Source of all values: a machine-learned model estimating the named method's output, not calculations or measurements. Some random noise has been added.

When the Mn interstitial sitting between the Ru film and the SiGe(001) surface (remark: an idealized interface) is treated with surrogate r2SCAN, the interface segregation energy is about -2.5 eV.
Based on surrogate HSE06, the pair stabilization energy (energy saved by combining two neutral defects into a neutral complex) for an extra Fe atom between lattice sites next to N substituting for O in zircon, ZrSiO4 is estimated at 4.47 eV.
Based on surrogate HSE06, the binding energy for Ag at a site normally held by Si and a single O interstitial on neighbouring sites in SiO2 (P3221) (remark: all defects neutral) is estimated at 1.68 eV.
We report the surrogate r2SCAN film-substrate work of separation (including relaxation, with the impurity remaining on the surface where it is more stable) for Pt(111)/VN(001) (rock salt structure) with N at a dose of 1.2e15 cm^-2 between film and substrate (remark: not checked against measurements) as about 0.25 J/m².
Within the surrogate r2SCAN approximation, the interfacial work of separation for Cd(0001) on ZrO2(111) (baddeleyite structure) with 0.50 ML of Al between them (remark: not checked against measurements) takes the value about 1.0 J/m2.
The surrogate HSE06 prediction for the interstitial detachment energy (cost of moving the added interstitial far from the cluster, all species neutral) of the complex formed when the W interstitial joins a dopant-vacancy complex of composition As3V in Si (Fd-3m) is 1.7 eV.
